Machine-learning estimates, not calculations

compound  method  remark  result
P42/nmc ZrO2(101) on I-42d CuAlS2(110)  ML-estimated r2SCAN+rVV10  -  interface separation energy 1.15 J/m^2
gallium(010)/ceria(111) stack  ML-estimated r2SCAN+rVV10  this method failed a lab check: a work of adhesion's change between two substrates  work of interfacial separation per unit area 1.62 J/m^2
tantalum dioxide (100)/copper(II) sulfide (0001) interface  ML-estimated r2SCAN+rVV10  -  interface separation energy 0.52 J/m^2
Fm-3m AgBr(110) on I-4 ZnAl2Te4(100)  ML-estimated r2SCAN+rVV10  -  interface separation energy 0.42 J/m^2
Re(0001) on TiSi2(111) (C54 structure)  ML-estimated r2SCAN+rVV10  this method has passed no lab check, and failed one on pairs that react  work of interfacial separation per unit area 3.91 J/m^2
Ti2AlN(0001)/Pt2B(10-10) interface  ML-estimated r2SCAN+rVV10  -  interface separation energy 5.62 J/m^2
body-centered cubic tungsten(111)/rhodium(100) interface  ML-estimated r2SCAN+rVV10  -  interface separation energy 5.47 J/m^2
C2/m Ta2Te3(20-1) on Pm-3m MgPd(110)  ML-estimated r2SCAN+rVV10  -  interface separation energy 1.02 J/m^2
Pm-3m LaCd(100) on Pm-3m TiIr3(111)  ML-estimated r2SCAN+rVV10  -  interface separation energy 3.52 J/m^2
Pm-3m SrMg(110) on Pm-3m ZrRu(110)  ML-estimated r2SCAN+rVV10  -  interface separation energy 2.2 J/m^2
P213 RhSi(100) on F-43m InSb(100)  ML-estimated r2SCAN+rVV10  this method failed a lab check: work of separation  interface separation energy 1.44 J/m^2
P42/mnm GeO2(110) on Pm-3m Mg3NF3(100)  ML-estimated r2SCAN+rVV10  -  interface separation energy 1.03 J/m^2
Fm-3m Cu(100) on I41md NbP(103)  ML-estimated r2SCAN+rVV10  -  interface separation energy 2.88 J/m^2
Ca4Sb2O(001)/indium antimonide (110) interface  ML-estimated r2SCAN+rVV10  -  interface separation energy 0.43 J/m^2
protactinium nitride (100)/SrPd5(10-10) interface  ML-estimated r2SCAN+rVV10  -  interface separation energy 4.07 J/m^2
SrSi6N8(100)/lead fluorobromide (001) interface  ML-estimated r2SCAN+rVV10  -  interface separation energy 0.58 J/m^2